Machine-learning estimates, not calculations

{"compound": "corundum (Al2O3)", "system": "B on the Al sublattice as a nearest neighbour of a single In atom replacing Al", "method": "ML-predicted HSE06", "remark": "shallow levels aren't counted", "depth of the 0/-2 level below the CBM [eV]": 1.07}
{"compound": "4H-SiC", "space_group": "P63mc", "system": "substitutional Ge on the Si sublattice next to a Co_i interstitial", "method": "ML-HSE06", "energy released by the reaction Ge_Si(0) + Co_i(+2) → Ge_Si–Co_i(+2) [eV]": -0.09}
{"compound": "monoclinic HfO2", "system": "tungsten at a hafnium site next to a chromium interstitial", "method": "ML-estimated HSE06", "remark": "shallow levels aren't counted", "transition level above valence band (+5/+4) [eV]": 1.64}
{"compound": "α-quartz SiO2", "space_group": "P3221", "system": "Se on O's site next to interstitial Li", "method": "ML-predicted HSE06", "binding energy for all-neutral constituents [eV]": 0.48}
{"compound": "silicon", "system": "nearest-neighbour pair of Mg substituting for Si and the Si monovacancy", "method": "ML-estimated HSE06", "binding energy for Mg_Si(-1) + v_Si(0) → Mg_Si–v_Si(-1) [eV]": 2.47}
{"compound": "HfZrO4", "space_group": "Pc", "system": "La on Zr's site next to Zn on Hf's site, an ordered alloy", "method": "ML-predicted HSE06", "remark": "shallow levels aren't counted", "transition level above valence band (+1/0) [eV]": 0.57}
{"compound": "ZrO2", "space_group": "P42/nmc", "system": "S_i in charge state -2, tetragonal", "method": "ML-predicted r2SCAN", "rate-limiting migration barrier [eV]": 1.21}
{"compound": "zinc-blende GaAs", "system": "first-neighbour pair formed by interstitial N and interstitial Co", "method": "ML-HSE06", "binding energy evaluated at mid-gap [eV]": 0.93}